# Properties predicted by machine learning (not first-principles results)

We ran ML-r²SCAN with HSE06 band edges on Sc3In on a silicon(001) substrate (remark: this method failed a lab check) and found that its n-type SBH is 0.1 eV.
We ran ML-r²SCAN with HSE06 band edges on PtIn2 on c-BN(110) (remark: this method failed a lab check) and found that its n-type SBH is 2.2 eV.